# A fitted model's guesses for known or invented materials (not simulated directly)

compound & space group & functional & electron mass (along c) [m_e] \\
\hline
AcAlN2 & Pna21 & ML-r2SCAN & 0.51 \\
Br$_{2}$Cs$_{2}$K$_{2}$O & I4/mmm & ML-r2SCAN+rVV10 & 0.46 \\
MOF-76 (C$_{9}$H$_{3}$DyO$_{6}$) & - & ML-r2SCAN+rVV10 & 7.2 \\
Co$_{3}$Ge$_{3}$H$_{2}$O$_{12}$Rb & C2/c & ML-r2SCAN+U & 4.5 \\
F$_{8}$Nb$_{2}$O & P2/c & ML-r2SCAN+rVV10 & 4.7 \\
nickel magnesium rhodium fluoride NiMgRhF$_{6}$ & P4$_{2}$nm & ML-r2SCAN & 11.8 \\
K3YSb2 & Ibam & ML-r2SCAN+rVV10 & 0.54 \\
Be$_{2}$S$_{4}$Te & Fdd2 & ML-r2SCAN & 0.90 \\
Cs$_{6}$HfO$_{8}$Rb$_{2}$Sn & P2$_{1}$ & ML-r2SCAN & 0.50 \\
RbInBr2 & R-3m & ML-r2SCAN+rVV10 & 0.56 \\
potassium thallium tin sulfide KTlSnS$_{4}$ & Imma & ML-r2SCAN & 0.44 \\
CaGe$_{2}$MnO$_{6}$ & C2/c & ML-r2SCAN+U & 0.39 \\
RbP2IO8 & C2/m & ML-r2SCAN & 2.65 \\
HoBr3 & R-3 & ML-r2SCAN+U+rVV10 & 3.3 \\
cesium sodium sulfide Cs$_{7}$NaS$_{12}$ & Pmc2$_{1}$ & ML-r2SCAN+rVV10 & 1.31 \\
Cu$_{2}$HfSSe$_{2}$ & C2/m & ML-r2SCAN+rVV10 & 1.20 \\